# Machine-learning estimates for real and hypothetical materials

[ML-r2SCAN] CuAgZn2 (space group P-3m1), v_Zn (q = 0), Zn-rich: defect formation energy = 0.61 eV
[ML-r²SCAN+rVV10 with HSE06 band edges] P2/c ZnWO4(110) on I-42d CuGaSe2(110), fit 2: VBO (ZnWO4 − CuGaSe2) = -3.16 eV
[ML-r2SCAN] Cs2NaIn3Ga4F24 (space group Cm): hole effective mass m_h* = 21.7 m₀
[ML-r2SCAN] In5Bi (space group C2/m), (110) surface: NH2 adsorption energy (r2SCAN) = 0.28 eV